README: all listed values are machine-learned estimates of what the stated method would give and should not be cited as calculations or measurements. Some random noise has been added.

Question: For one Cl atom in place of a host Ge atom in the first coordination shell of Pt on a host lattice site in germanium, what is the pairing energy (isolated neutral defects minus neutral pair, positive if bound) in ML-predicted HSE06? Answer: about 1.9 eV.
The ML-predicted HSE06 data give the trapping energy (energy released when the neutral cluster binds one more neutral interstitial) for an interstitial Ni atom held at a complex of one vacancy and four Se on adjoining lattice sites in germanium as 1.3 eV.
In the case of the nearest-neighbour pair of one Ga atom in place of a host Si atom and S at a site normally held by Ge in SiGe, ordered as zinc blende (the real alloy is random), the pair stabilization energy (energy saved by combining two neutral defects into a neutral complex) from ML-predicted HSE06 is 2.2 eV.
With exchange and correlation described by ML-predicted HSE06, the binding energy (energy released when two neutral defects form a neutral pair) for the nearest-neighbour pair of B at a site normally held by Si and an extra O atom between lattice sites in SiGe, ordered as zinc blende (the real alloy is random) is 0.3 eV.
The predicted pairing energy (isolated neutral defects minus neutral pair, positive if bound) for SiGe (F-43m) containing Bi substituting for Ge and Hf at an interstitial site as nearest neighbours, using ML-predicted HSE06, is 0.5 eV.
For the pair binding energy (energy of the isolated neutral defects minus that of the neutral pair) of one Ag atom in place of a host Ge atom paired with Ba on a host lattice site at nearest-neighbour distance in germanium, ML-predicted HSE06 yields 1.8 eV.
